Predictions of a model fitted to DFT for possibly hypothetical materials (not simulated directly):

compound	space group	method	bulk modulus K [GPa]
La2SbKS6	P21/c	ML-r2SCAN+rVV10	48.5
Pa2Zn2Cd30S37	I41md	ML-r²SCAN	58
orthorhombic SnNi5Sr3GeO12	Immm	ML-r²SCAN	140
monoclinic PdBiGaV6	P2/m	ML-r²SCAN	116